Surrogate-model predictions

{"formula": "HfO2", "sg": "No. 14", "case": "migration of the tellurium interstitial, monoclinic, net charge 0", "xc": "ML-r2SCAN", "migration barrier [eV]": 2}
{"formula": "Si2N2O", "sg": "No. 36", "case": "migration of the tungsten interstitial, orthorhombic, net charge 0", "xc": "estimated HSE06", "migration barrier [eV]": 0.9}
{"formula": "ZnS", "sg": "No. 216", "case": "diffusion of the W_Zn-V_Zn complex, zinc-blende, singly negative", "xc": "surrogate r2SCAN", "migration barrier [eV]": 1.92}
{"formula": "ZrO2", "sg": "No. 137", "case": "diffusion of the S_O-V_O complex, tetragonal, doubly positive", "xc": "ML-predicted r2SCAN", "migration barrier [eV]": 1.53}
{"formula": "AlAs", "sg": "No. 216", "case": "diffusion of the C_As-V_As complex, zinc-blende, doubly negative", "xc": "ML-HSE06", "migration barrier [eV]": 2.62}
{"formula": "Si", "sg": "Fd-3m", "case": "Ni migration by the vacancy mechanism, diamond-cubic, on Si's site, paired with a vacancy of Si, charge +2", "xc": "ML-predicted r2SCAN", "migration barrier [eV]": 1.48}
{"formula": "Y2O3", "sg": "Ia-3", "case": "S migration by the interstitial mechanism, bixbyite, charge -2", "xc": "ML-predicted r2SCAN", "migration barrier [eV]": 1.71}
{"formula": "WSe2", "sg": "No. 194", "case": "migration of the arsenic interstitial, bulk 2H, singly negative", "xc": "ML-r2SCAN", "migration barrier [eV]": 1.13}